According to ML-r²SCAN+rVV10, BaYAuO3 (No. 63) has a hole eff. mass (c direction) of 1.67 mₑ.

According to ML-r²SCAN+U, Ba2ZrSnO6 (No. 146) has a hole eff. mass (c direction) of 2.62 mₑ.

According to ML-r²SCAN+U, Y2SbFeO7 (No. 74) has a hole eff. mass (c direction) of 3.2 mₑ.

At the ML-r²SCAN+rVV10 level, Sr3LaMgTeP3 (P4122) shows a hole eff. mass (c direction) of 1.17 mₑ.

According to ML-r²SCAN+rVV10, K2ZrTeSe2 (No. 63) has a hole eff. mass (c direction) of 0.241 mₑ.

According to ML-r²SCAN+U, CaNb(PO4)2 (C2/m) has a hole eff. mass (c direction) of 13.2 mₑ.

At the ML-r²SCAN+rVV10 level, LiAs4O6I (No. 191) shows a hole eff. mass (c direction) of 3.1 mₑ.

At the ML-r²SCAN+rVV10 level, KGeF3 (No. 148) shows a hole eff. mass (c direction) of 1.70 mₑ.

At the ML-r²SCAN+U level, Mg2ZnMnO4 (No. 121) shows a hole eff. mass (c direction) of 6.4 mₑ.

According to ML-r²SCAN+rVV10, BaCl4 (No. 2) has a hole eff. mass (c direction) of 1.55 mₑ.

According to ML-r2SCAN, BaMnS2 (No. 63) has a hole eff. mass (c direction) of 1.61 mₑ.

According to ML-r2SCAN, ZnAuAl2S4 (No. 121) has a hole eff. mass (c direction) of 2.45 mₑ.

According to ML-r2SCAN, YVO4 (No. 125) has a hole eff. mass (c direction) of 6.0 mₑ.

At the ML-r²SCAN+rVV10 level, ordered CsRb2Ta0.5Nb0.5Te4 (No. 4) shows a hole eff. mass (c direction) of 1.92 mₑ.

According to ML-r²SCAN+rVV10, ordered Na0.5Li0.5SnCl3 (No. 146) has a hole eff. mass (c direction) of 2.70 mₑ.

According to ML-r2SCAN, BaGeSe2 (No. 123) has a hole eff. mass (c direction) of 0.46 mₑ.

According to ML-r2SCAN, ordered Sr0.5Ba0.5MnN4 (No. 6) has a hole eff. mass (c direction) of 3.4 mₑ.

At the ML-r2SCAN level, Ba3V7GaCu3O25 (No. 62) shows a hole eff. mass (c direction) of 18.1 mₑ.

At the ML-r²SCAN+U level, CaZrMn2Cr3O14 (P-1) shows a hole eff. mass (c direction) of 7.6 mₑ.

According to ML-r2SCAN, K2NaLaNi3Se6 (No. 70) has a hole eff. mass (c direction) of 6.9 mₑ.

At the ML-r2SCAN level, FrBeAsO4 (No. 33) shows a hole eff. mass (c direction) of 5.4 mₑ.

According to ML-r2SCAN, TlBiNb2O8 (No. 82) has a hole eff. mass (c direction) of 4.2 mₑ.

At the ML-r2SCAN level, Sm3Ge2O8Cl (No. 62) shows a hole eff. mass (c direction) of 5.9 mₑ.

At the ML-r²SCAN+U level, Rb3Zn2NiF9 (No. 164) shows a hole eff. mass (c direction) of 3.1 mₑ.

At the ML-r2SCAN level, Sc4Nb4F27 (P-1) shows a hole eff. mass (c direction) of 11.9 mₑ.

At the ML-r²SCAN+rVV10 level, Cs3RbNa2Tl6Br8Cl16 (No. 7) shows a hole eff. mass (c direction) of 5.4 mₑ.

At the ML-r²SCAN+rVV10 level, ordered RbCl0.5Br0.5 (No. 63) shows a hole eff. mass (c direction) of 4.7 mₑ.

At the ML-r²SCAN+rVV10 level, BaMgBiI (No. 166) shows a hole eff. mass (c direction) of 17.6 mₑ.

At the ML-r2SCAN level, BaH4C9N10 (No. 122) shows a hole eff. mass (c direction) of 14.5 mₑ.

According to ML-r²SCAN+rVV10, CsAgI2 (No. 54) has a hole eff. mass (c direction) of 2.63 mₑ.

According to ML-r²SCAN+U, ZnSeTi(TeO4)3 (No. 161) has a hole eff. mass (c direction) of 4.8 mₑ.

According to ML-r2SCAN, SrLaCuBiO5 (No. 9) has a hole eff. mass (c direction) of 0.48 mₑ.